At the ML-r2SCAN meta-GGA level, Ta8VSi2 (space group C2/m) shows a V/N of 16.8 Å3/atom. At the ML-r²SCAN+rVV10 shifted to the HSE06 gap level, DyLiTe<sub>2</sub> (space group #156) shows a real refractive index (589 nm) of 2.84.